ditungsten carbide (101) [Pbcn] on top of Sb₂TeSe₂(0001) [R3m] by ML-r2SCAN+rVV10 with HSE06 band edges (remark: this method failed a lab check) -> electron barrier 0.0 eV
hafnium(0001) [P6₃/mmc] on top of InGaAs₂(112) [P4̄m2] [zincblende (110)] by ML-r2SCAN+rVV10 with HSE06 band edges (remark: this method failed a lab check) -> electron barrier -0.1 eV
niobium diselenide (0001) [P6₃/mmc] on top of IGZO(112̄0) [R3m] by ML-r2SCAN+rVV10 with HSE06 band edges (remark: this method failed a lab check) -> electron barrier 1.9 eV
Fm-3m Al(110) on Cmcm YBO3(100) by ML-r2SCAN+rVV10 with HSE06 band edges (remark: this method failed a lab check) -> electron barrier 2.3 eV
magnesium(0001) [P6₃/mmc] on top of titanium dioxide (100) [P4₂/mnm] by ML-r2SCAN+rVV10 with HSE06 band edges (remark: this method failed a lab check) -> electron barrier 0.5 eV
Cmcm ZrSi2(001) on R-3m Ba3P2O8(0001) by ML-r2SCAN+rVV10 with HSE06 band edges (remark: this method failed a lab check) -> electron barrier 4.4 eV
I4/mmm In(101) on I-42d CuGaSe2(101) by ML-r2SCAN+rVV10 with HSE06 band edges (remark: this method failed a lab check) -> electron barrier 0.5 eV
neodymium monosulfide (100) [Fm3̄m] on top of barium sulfide (100) [Fm3̄m] by ML-r2SCAN+rVV10 with HSE06 band edges (remark: this method failed a lab check; 4f levels left out) -> electron barrier 0.1 eV
Fm-3m Ag(111) on P41212 TeO2(100) by ML-r2SCAN+rVV10 with HSE06 band edges (remark: this method failed a lab check) -> electron barrier 1.5 eV
silver(111) [Fm3̄m] on top of Ca₃PN(100) [Pm3̄m] by ML-r2SCAN+rVV10 with HSE06 band edges (remark: this method failed a lab check) -> electron barrier 1.4 eV
niobium nitride (101̄0) [P6̄m2] on top of gallium selenide (0001) [P6₃/mmc] by ML-r2SCAN+rVV10 with HSE06 band edges (remark: this method failed a lab check) -> electron barrier 1.8 eV
Hf₃Ge(100) [P4₂/n] on top of magnesium aluminate (100) [Fd3̄m], lattice match 2 by ML-r2SCAN+rVV10 with HSE06 band edges (remark: this method failed a lab check) -> electron barrier 2.3 eV